Surrogate-model predictions

Q: What does ML-predicted HSE06 give for an extra F atom between lattice sites directly beside the Na_Hf substitutional defect in monoclinic HfO2?
A: The binding energy for E_F pinned at the conduction band's bottom is 0.03 eV.

Q: What does ML-predicted HSE06 give for Al on Ga's site next to interstitial Cu in wurtzite GaN?
A: The energy gain upon Al_Ga(0) + Cu_i(-1) → Al_Ga–Cu_i(-1) is 0.14 eV.

Task: estimate the ML-estimated HSE06 result for substitutional Na on the Al site paired with the N_i defect at nearest-neighbour distance in θ-Al2O3 (space group C2/m).
Answer: pair binding energy (Na_Al(-2) + N_i(+1) → Na_Al–N_i(-1)) 1.89 eV